Task: estimate the ML-GW (G0W0@HSE06) result for Sr2Ca3Ga6O14 in Pnnm.
Answer: estimated E_g 6.1 eV

Task: estimate the ML-HSE result for KCsTe in P4/nmm.
Answer: estimated E_g 2.9 eV

Task: estimate the ML-HSE result for LaVON2 in P1.
Answer: estimated E_g 1.7 eV

Task: estimate the ML-GW (G0W0@r2SCAN) result for SbAl3O6 in C2.
Answer: estimated E_g 5.8 eV

Task: estimate the ML-GW (G0W0@HSE06) result for Ga8TiC7 in R-3m.
Answer: estimated E_g 0.7 eV

Q: What does ML-HSE give for K3Er2ScS6 in C2/m (remark: 4f levels left out)?
A: The estimated E_g is 3.1 eV.

Task: estimate the ML-HSE result for GdS6N9 in Cmcm.
Answer: estimated E_g 3.2 eV

Task: estimate the ML-HSE result for IrLu12As3O28 in C2.
Answer: estimated E_g 2.1 eV

Task: estimate the ML-HSE result for ScIrGeSi in Cmcm.
Answer: estimated E_g 0.0 eV

Task: estimate the ML-HSE result for Ho2SiO4S in Pbcm (remark: 4f levels left out).
Answer: estimated E_g 3.9 eV

Q: What does ML-HSE give for CrHgLiF6 in F-43m?
A: The estimated E_g is 3.9 eV.

Q: What does ML-HSEsol give for Ga16NiBa7Te16Se16 in P2?
A: The estimated E_g is 1.6 eV.

Task: estimate the ML-HSE result for Y8NiAsP7Au7 in Pm.
Answer: estimated E_g 0.0 eV

Task: estimate the ML-HSE result for Sn3In2F12·12H2O in P-1.
Answer: estimated E_g 5.2 eV

Q: What does ML-HSE06+D3 give for CdHg2Cs3Cl9 in R-3m?
A: The estimated E_g is 2.2 eV.

Q: What does ML-HSE give for Pu2MnNaO8 in Cmmm?
A: The estimated E_g is 0.8 eV.

Q: What does ML-HSE give for Ti3Cu2Cd2P4 in P-3m1?
A: The estimated E_g is 0.0 eV.

Task: estimate the ML-GW (G0W0@r2SCAN) result for Ga2AlNiSe4 in I-42m.
Answer: estimated E_g 0.6 eV

Q: What does ML-HSE give for ordered K0.75Na0.25AgF2 in P-1?
A: The estimated E_g is 3.2 eV.

Q: What does ML-HSE give for LuYb3Na9PSe4S9 in P1?
A: The estimated E_g is 1.5 eV.

Task: estimate the ML-HSE result for Ba3Sr2Y2Sb3NO14 in P-1.
Answer: estimated E_g 3.9 eV

Q: What does ML-DD-r2SCANH with spin-orbit coupling give for NiP2WS4 in C2/c?
A: The estimated E_g is 1.3 eV.

Task: estimate the ML-HSE result for Ba(OF)Cl in R3.
Answer: estimated E_g 5.7 eV

Task: estimate the ML-HSE result for BeBP2O3F7 in I2_12_12_1.
Answer: estimated E_g 8.1 eV